These calculated values have been blurred a little, so none is exact

compound & case & method & remark & energy released by the reaction C_O(0) + F_i(-1) → C_O–F_i(-1) [eV] \\
\hline
monoclinic HfO2 & nearest-neighbor pair of interstitial fluorine and a C_O substitution & approximate HSE06 & the host may rearrange around C_O–F_i(-1); C_O–F_i can rearrange into a lower defect; F_i can rearrange into a lower defect & 1.61 \\